# ML estimates (not calculations)

Within ML-DFT (r2SCAN), In4AgBa5 (P4/mmm, #123) is found to have a C66 of 20.9 GPa.
Cu3S4 (I4/mmm) was studied in ML-DFT (r2SCAN), where its C66 equals 25.6 GPa.
EuBrCl (Pnma) was studied in ML-r2SCAN+rVV10, where its C66 equals 24.1 GPa.
Within ML-DFT (r2SCAN), GaPt2Rh3 (Cmmm, #65) is found to have a C66 of 114.7 GPa.
Within ML-DFT (r2SCAN), Pt2Ir2In7Zn2Ca2 (Cm, #8) is found to have a C66 of 35.2 GPa.
ThIn2WSeO9 (P21/c) was studied in ML-DFT (r2SCAN), where its C66 equals 46.7 GPa.
Within ML-DFT (r2SCAN), Ru3GaCa3 (Imm2, #44) is found to have a C66 of 35.3 GPa.
Bi6N5Se (C2/m, #12) was studied in ML-r2SCAN+rVV10, where its C66 equals 38.7 GPa.
Within ML-r2SCAN+rVV10, VLa6P2Se3 (C2/m, #12) is found to have a C66 of 32.3 GPa.
Ce3In9IrRu2 (I41/amd) was studied in ML-DFT (r2SCAN), where its C66 equals 46.3 GPa.
Within ML-DFT (r2SCAN), W3GaZn3V4Ti (Pm, #6) is found to have a C66 of 76.5 GPa.
ordered YMg0.5Zn0.5 (P4/mmm, #123) was studied in ML-DFT (r2SCAN), where its C66 equals 41.9 GPa.
CuY2Ge3 (Fmmm, #69) was studied in ML-DFT (r2SCAN), where its C66 equals 57.7 GPa.
Within ML-DFT (r2SCAN), Ti6CP2 (C2/m, #12) is found to have a C66 of 124.5 GPa.
Within ML-DFT (r2SCAN), CuBeSi4 (P-1, #2) is found to have a C66 of 62.9 GPa.
CuTiGeSi (P4/nmm, #129) was studied in ML-DFT (r2SCAN), where its C66 equals 116.2 GPa.